Estimated by a model fitted to DFT

orthorhombic Ni2Si(001)/cubic Ra(110) interface by ML-predicted r²SCAN+rVV10 → ideal work of separation (W_sep) 2.14 J/m^2
tetragonal Mo5Ge3(101)/cubic LuMg(110) interface by ML-predicted r²SCAN+rVV10 → ideal work of separation (W_sep) 3.13 J/m^2